Surrogate-model predictions

Calculations on the Bi_Si-Mg_Si complex in 4H-SiC (P63mc) with estimated HSE06 yield a complex binding energy for total charge 0 of 0.61 eV. With ML-predicted HSE06, we obtain for F on O's site next to interstitial Ni in theta-Al2O3 a defect-pair binding energy for F_O(-1) + Ni_i(0) → F_O–Ni_i(-1) of 1.13 eV. Calculations on a nearest-neighbor pair of C substituting for Si and substitutional B on the Si sublattice in β-Si3N4 with surrogate HSE06 yield a pair binding energy (B_Si(0) + C_Si(0) → B_Si–C_Si(0)) of 0.92 eV. With ML-estimated HSE06, we obtain for S on O's site next to Zn on Ge's site in quartz-type GeO2 a binding energy in the neutral charge state of 3.06 eV. Calculations on Mg in place of one B atom next to Mo on the B site in h-BN (P63/mmc) with surrogate HSE06 yield a binding energy with pair and constituents neutral of 3.15 eV. With surrogate HSE06, we obtain for H(i)(-1) in SnO2 (rutile) a migration barrier of 0.59 eV. Calculations on a nearest-neighbor pair of Ge on the Al site and a B atom occupying an Al site in rhombohedral LaAlO3 with ML-estimated HSE06 yield a binding energy for E_F pinned at the conduction band's bottom of 0.23 eV. Calculations on S_O with a neighbouring V_O with charge +2 in wurtzite BeO with ML-HSE06 yield an activation energy for migration of 2.65 eV. Calculations on a complex of substitutional silver on the indium sublattice and scandium substituting for indium in InGaZnO4 (P2/m) (an ordered alloy) with estimated HSE06 yield a binding energy at E_F = the valence band's top of 0.11 eV. With estimated HSE06, we obtain for the 0 state of the Au_Si-V_Si pair in Si (diamond-cubic) an activation energy for migration of 1.31 eV. With ML-estimated HSE06, we obtain for an extra N atom between lattice sites adjacent to a single N atom replacing O in bixbyite Y2O3 (remark: shallow levels aren't counted) a transition level above valence band (0/-2) of 3.46 eV. With ML-predicted HSE06, we obtain for Ni on the Ti sublattice next to Sn at a site normally held by Ti in anatase TiO2 a E_B (neutral) of 0.08 eV. Calculations on a complex of interstitial Co and the Al-on-Zn substitution at nearest-neighbour separation in B4 ZnO with estimated HSE06 (remark: shallow levels aren't counted) yield a transition level above valence band (+3/+2) of 0.74 eV. Calculations on Si atom at an interstitial site, q = +2 in zinc-blende ZnS with surrogate r2SCAN yield a hopping barrier for long-range diffusion of 0.9 eV. Calculations on interstitial Ti [+3] in wurtzite AlN with surrogate HSE06 yield a migration energy of 2.03 eV. Calculations on the Sn_Ga-Ti_Ga pair in wurtzite GaN (P63mc) with ML-predicted HSE06 (remark: shallow levels aren't counted) yield an energy of the +2/+1 transition below the conduction band bottom of 0.81 eV. Calculations on Sr occupying one Ga site and the La_Ga substitutional defect side by side in In0.5Ga0.5As, with In and Ga in alternate (001) planes (the real alloy is mostly random) with ML-predicted HSE06 yield a fixed-charge binding energy (q = 0) of 0.02 eV. With ML-predicted HSE06, we obtain for Fe on the C sublattice in the first coordination shell of one Bi atom in place of a host C atom in cubic diamond (C) (remark: shallow levels aren't counted) a transition level above valence band (-1/-2) of 5.18 eV. With ML-estimated HSE06, we obtain for W substituting for Hf in the first coordination shell of one In atom in place of a host Zr atom in HfZrO4 (Pc) (an ordered alloy) an association energy for In_Zr(-1) + W_Hf(+1) → In_Zr–W_Hf(0) of 0.31 eV. Calculations on a N_O substitution next to selenium at an oxygen site in fluorite CeO2 with ML-HSE06 (remark: shallow levels aren't counted) yield a +1/-1 level, VBM-referenced of 2.04 eV. With ML-r2SCAN, we obtain for vacancy-mediated Lu_Ga (V_Ga partner), q = -3 in zinc-blende GaAs an energy barrier for diffusion (excluding formation) of 2.24 eV. Calculations on substitutional B on the Hf sublattice paired with a Li_i interstitial in monoclinic HfO2 with ML-HSE06 yield a binding energy (Fermi level at mid-gap) of 1.53 eV. With ML-HSE06, we obtain for Sr migration by the interstitial mechanism in Ga2O3 (C2/m) (β-phase, charge +2) a migration barrier of 0.78 eV. Calculations on B at a site normally held by W directly beside Fe at an interstitial site in bulk 2H-WSe2 with surrogate HSE06 yield a pair binding energy for a Fermi level at mid-gap of 2.18 eV. With ML-estimated r2SCAN, we obtain for Se on Te moving with a neighbouring V_Te carrying total charge +2 in zinc-blende CdTe an activation energy for migration of 1.21 eV. With ML-estimated HSE06, we obtain for interstitial Br atoms in charge state +3 in MgO (rock-salt) a migration barrier of 2.61 eV. With surrogate HSE06, we obtain for Ni on Zr's site next to interstitial O in monoclinic ZrO2 a binding energy of the +2 complex of 0.93 eV. Calculations on the P-on-O substitution directly beside interstitial Be in sinoite (Si2N2O) with estimated HSE06 (remark: shallow levels aren't counted) yield a thermodynamic +2/+1 level above the valence band of 0.5 eV. With ML-predicted HSE06, we obtain for Cl on O's site next to interstitial F in bixbyite Sc2O3 a pair binding energy for a Fermi level at mid-gap of 0.8 eV. Calculations on Zr atom at an interstitial site in charge state +2 in GaSb (zinc-blende) with estimated r2SCAN yield a migration enthalpy of 1.58 eV. Calculations on Cl at a site normally held by Se and C substituting for Se side by side in cubic ZnSe with ML-predicted HSE06 (remark: shallow levels aren't counted) yield a (+1/0) level measured from the valence band maximum of 0.28 eV. With ML-estimated HSE06, we obtain for Mg on the B sublattice and Be at a site normally held by B on neighbouring sites in cubic BAs (F-43m) (remark: shallow levels aren't counted) a ε(0/-1) − E_V of 0.17 eV.